Within ML-r²SCAN+U, Mg$_{14}$PtVO$_{16}$ (space group #47) is found to have a m$_e$* of 2.15 m_e.
Within ML-DFT (r2SCAN), amorphous SiO2/HfO2 with an oxide layer of 50% Gd and 50% Mg (remark: a learned potential made the glass; this method failed a lab check; the HfO2 is largely crystalline) is found to have a V$_{th}$ shift of -0.408 V.
Cs$_4$LiSn$_8$TeBr$_{19}$ (space group #1) was studied in ML-HSEsol (remark: without LO-TO splitting), where its ω$_{max}$(Γ) equals 265 cm⁻¹.
Within an ML model of a dielectric-dependent hybrid + SOC, the junction between NaSbO$_3$ and LaScO$_3$ on PbTiO$_3$(001) (remark: this method failed a lab check) is found to have a hole barrier from the first layer into the second layer of -0.79 eV.
Within ML-DFT (r2SCAN), La$_2$O$_3$/Al$_2$O$_3$-doped SiO$_2$ glass (7.7 mol% La$_2$O$_3$ and 1.6 mol% Al$_2$O$_3$) (remark: a learned potential made the glass) is found to have a formation energy per atom (ΔE$_f$) of -3.03 eV atom⁻¹.
Within ML-r²SCAN with HSE06 band edges, a Te atom occupying a Sb lattice site in tetragonal double perovskite Sr$_2$GaSbO$_6$ (under the most favorable growth conditions for the defect) (remark: further charges may be stable) is found to have a formation energy (E$_F$ = E$_g$/2) of -0.51 eV.
C$_{13}$O$_{11}$Cl$_2$Ru (space group #2) was studied in ML-hybrid DFT (HSE06), where its estimated electronic band gap equals 3.21 eV.
FeAlCl$_6$ (space group #5) was studied in ML-r²SCAN+U+rVV10, where its m$_e$* equals 15.8 m_e.